To the reader: each result here is what a machine-learned model estimates the named functional would give, not a calculation or measurement. Some random noise has been added.

The ML-estimated r2SCAN result for the segregation energy (final minus initial energy as the dopant leaves the semiconductor interior for the best interface site) of an interface between Ca and SiGe(110) containing the Mn interstitial (remark: an idealized interface) is about -0.9 eV.
Here the interface segregation energy for an extra Zn atom between lattice sites where PtSi (MnP type) meets Ge(111) (remark: an idealized interface) is given by ML-estimated r2SCAN as -2.5 eV.
With exchange and correlation described by ML-estimated r2SCAN, the dopant segregation energy (positive if the dopant prefers the semiconductor interior to every interface site) for a single H interstitial at the Si(111) face beneath a layer of Fe3Si (remark: an idealized interface) is -0.99 eV.
Property: dopant segregation energy (best interface site relative to the semiconductor interior, negative if the interface is preferred); system: Mo at an interstitial site at the interface that Si(001) forms with W (remark: an idealized interface); ML-estimated r2SCAN value: -2.2 eV.
For an interstitial Zn atom located at the Si(110)/LaIr2 boundary (remark: an idealized interface), the ML-estimated r2SCAN dopant segregation energy (best interface site relative to the semiconductor interior, negative if the interface is preferred) is -2.4 eV.
For the interface segregation energy (referenced to the dopant inside the semiconductor, negative if the best interface site attracts it) for the Na/SiGe(110) interface with substitutional In on the Si site (remark: an idealized interface), the ML-estimated r2SCAN value is -1.19 eV.
For the YGe (CrB type)/Si(111) interface with a single Mo interstitial (remark: an idealized interface), the interfacial segregation energy (energy at the preferred interface site, taking the semiconductor interior as zero) at the ML-estimated r2SCAN level of theory is -0.7 eV.
For reference, the ML-estimated r2SCAN solute segregation energy (energy with the dopant at its preferred interface site less that with it in the semiconductor) for substitutional Se on the Si site at an interface site in the YPt2/Si(001) stack (remark: an idealized interface) is -1.7 eV.
At the ML-estimated r2SCAN level, the best-site segregation energy (interface minus semiconductor interior) for one Pd atom in an interstitial position at the junction of ErSi and SiGe(001) (remark: an idealized interface) is -2.5 eV.
ML-estimated r2SCAN | an interface between CoSi2 and Si(111) containing interstitial Ru (remark: an idealized interface) | interface segregation energy (lowest-energy interface site minus semiconductor bulk site) | -2.4 eV
The ML-estimated r2SCAN result for the interfacial dopant segregation energy of one O atom in an interstitial position in the interfacial region of CaGe/Si(110) (remark: an idealized interface) is -2.7 eV.
Checked the ML-estimated r2SCAN segregation energy (dopant energy at the best interface site minus that inside the semiconductor) for the TaNi2Ga/Si(110) heterointerface hosting the Fe interstitial (remark: an idealized interface) and got -1.44 eV.
If ML-estimated r2SCAN is used for an extra Li atom between lattice sites at the plane of contact between amorphous Ga2O3 and Si3Ge(001) (remark: an idealized interface; a learned potential made the glass), the resulting best-site segregation energy is -2.34 eV.
ML-estimated r2SCAN segregation energy (negative when the best interface site is more stable than a site inside the semiconductor) for Ru at an interstitial site at an interface site in the NiGa (CsCl type)/Si(001) stack (remark: an idealized interface): about -3.23 eV.
[ML-estimated r2SCAN] The segregation energy per atom (most stable interface position minus a position inside the semiconductor) for the Mo interstitial where Er (hcp) meets SiGe(001) (remark: an idealized interface) is about -1.8 eV.
The segregation energy (dopant energy at the best interface site minus that inside the semiconductor) that ML-estimated r2SCAN assigns to a single B interstitial at the boundary between Si(111) and a film of WB2 (remark: an idealized interface) is -3.9 eV.
